1. hexagonal Cs2Pb2CO3TeF2 in P-6m2, #187: ML-DFT-r2SCAN frequency of the highest phonon mode 1510 1/cm
2. YVO3 in Pnma: ML-r²SCAN+U frequency of the highest phonon mode 685 1/cm
3. monoclinic P2BiRuPt6 in P21/c, #14: ML-DFT-r2SCAN frequency of the highest phonon mode 410 1/cm
4. LuThAuSe3 in P21/m: ML-r²SCAN+rVV10 frequency of the highest phonon mode 202 1/cm
5. hexagonal AgH in P63mc, #186: ML-DFT-r2SCAN frequency of the highest phonon mode 1531 1/cm
6. CaAu2Si2 in I4/mmm: ML-DFT-r2SCAN frequency of the highest phonon mode 431 1/cm
7. trigonal ordered Mg0.5Cd2.5PCl3 in P-3m1, #164: ML-r²SCAN+rVV10 frequency of the highest phonon mode 415 1/cm
8. tetragonal Be4MgS5 in I-4, #82: ML-r²SCAN+rVV10 frequency of the highest phonon mode 657 1/cm
9. tetragonal YLaO3 in P4/n, #85: ML-DFT-r2SCAN frequency of the highest phonon mode 624 1/cm
10. hexagonal FeTiGe in P-62m, #189: ML-DFT-r2SCAN frequency of the highest phonon mode 326 1/cm
11. cubic Co20V3B6 in Fm-3m, #225: ML-DFT-r2SCAN frequency of the highest phonon mode 603 1/cm
12. tetragonal AlFe6Ge in P4/mmm, #123: ML-DFT-r2SCAN frequency of the highest phonon mode 356 1/cm
13. rhombohedral MoMn2CaSr4O12 in R3m, #160: ML-r²SCAN+U frequency of the highest phonon mode 872 1/cm
14. S7H6N4Mg in C2/c: ML-r²SCAN+rVV10 frequency of the highest phonon mode 3612 1/cm
15. orthorhombic FeCuGeO4 in Imma, #74: ML-r²SCAN+U frequency of the highest phonon mode 698 1/cm
16. BaSi7P10 in P1: ML-r²SCAN+rVV10 frequency of the highest phonon mode 552 1/cm
17. Cu2FeScO4 in P4/mmm: ML-r²SCAN+U frequency of the highest phonon mode 747 1/cm
18. monoclinic SrH4As2O4 in P21/c, #14: ML-r²SCAN+rVV10 frequency of the highest phonon mode 2798 1/cm
19. orthorhombic Na2TeO4 in Pbcn, #60: ML-DFT-r2SCAN frequency of the highest phonon mode 804 1/cm
20. monoclinic CrRaF6 in C2/m, #12: ML-r²SCAN+U frequency of the highest phonon mode 706 1/cm
21. rhombohedral AgCaF3 in R3c, #161: ML-DFT-r2SCAN frequency of the highest phonon mode 462 1/cm
22. triclinic Te2O3F2 in P-1, #2: ML-DFT-r2SCAN frequency of the highest phonon mode 783 1/cm
23. hexagonal MoTe in P63/mmc, #194: ML-DFT-r2SCAN frequency of the highest phonon mode 232 1/cm
24. NiPtO4 in P4122: ML-r²SCAN+U frequency of the highest phonon mode 709 1/cm